formula & space group & system & method & remark & result \\
\hline
La₂Rh₅Si₄ & Fmmm & - & ML-r2SCAN & - & K0 153 GPa \\
Y₂AlIn₃O₉ & P1 & - & ML-r2SCANh & - & electronic dielectric constant 3.89 \\
LaScO₃/PbTiO₃, strained to SrHfO₃ (001) & - & - & an ML model of a dielectric-dependent hybrid+SOC & this method failed a lab check & conduction band step from the first layer to the second layer -2.77 eV \\
amorphous Hf78Ta22 oxide & - & - & ML-r2SCAN+rVV10 & a learned potential made the glass & tensile modulus 140 GPa \\
C-type dysprosium oxide & - & V_O migration, ion charge: -2, path: the easiest & ML-HSE06 on a learned potential's paths & - & migration energy barrier 0.98 eV \\
SrZrN2 & P21/c & - & ML-r2SCAN+U and HSE06 & - & low-frequency dielectric constant 19.8 \\
anti-ThCr2Si2-type La₂BiO₂(101)/fluorite CaF₂(110) interface & - & - & ML-r2SCAN+rVV10 & this method failed a lab check & separation work 0.83 J/m² \\
amorphous Hf76Al22Ti2 oxide & - & - & ML-r2SCAN with HSE06's shift & a learned potential made the glass; this method failed a lab check & predicted Tauc bandgap Eg 4.92 eV \\
amorphous Si48Mg36Na16 oxide & - & - & ML-r2SCAN with HSE06's shift & a learned potential made the glass; this method failed a lab check & predicted Tauc bandgap Eg 5.71 eV \\
ordered Ti₀.₇₅Hf₀.₂₅O₂ (112) & Immm & from the bulk band edges & ML-r2SCAN & - & VBM depth below vacuum 7.38 eV \\
Al0.5Ga0.5As/InAs0.1875P0.8125 on GaP(001) & - & - & ML-HSE06+SOC & this method failed a lab check & valence band step from the second layer to the first layer -0.12 eV \\
Sn₆OsRh & C2/m & - & ML-r2SCAN+rVV10 & - & plasma energy 2.87 eV \\
Mg3MoN4 & Pmn21 & - & ML-HSE06 & - & predicted E_gap 4.30 eV \\
In₄Co₃ & R3̄ & - & ML-r2SCAN & - & plasma energy 2.35 eV \\
Ti₄CoRh₇ & Cmc2₁ & - & ML-r2SCAN & - & plasma energy 2.38 eV \\
tetragonal Mn₂Au(001) on a stannite Cu₂CdGeTe₄(001) substrate & - & - & ML-r2SCAN+rVV10 with HSE06 band edges & this method failed a lab check & n-SBH 0.26 eV \\
TlTaTeO6 & P312 & (11-20) surface, from the bulk band edges & ML-r2SCAN & - & VBM depth below vacuum 6.73 eV \\
K₄U₅O₁₅(SO₃)₂ & P1̄ & - & ML-r2SCAN & - & hole mass 15.2 m₀ \\
PbSnO3/PbSn0.5Ti0.5O3 on BaSn0.25Ti0.75O3(001) & - & - & an ML model of a dielectric-dependent hybrid+SOC & this method failed a lab check & conduction band step from the first layer to the second layer 0.41 eV \\
Hf₃TiIn (021) & Cmcm & - & ML-r2SCAN & - & work function φ 3.77 eV \\
Pt2Ge on CdTe(001) & - & - & ML-r2SCAN & - & interface energy E_int 0.67 J/m² \\
interface between a-Ga₀.₈Mg₀.₂O₁.₀₂N₀.₂₅ and 1L-WS₂ & - & - & ML-r2SCAN with hybrid band edges & a learned potential made the glass; this method failed a lab check & conduction band step from the semiconductor to the insulator 0.36 eV \\
gallium(III) sulfide & P3̄1c & - & ML-r2SCAN & - & effective mass of electrons 0.40 m₀ \\
PdAu₂Br₆ & P1̄ & - & ML-r2SCAN+rVV10 & - & effective mass of electrons 1.09 m₀ \\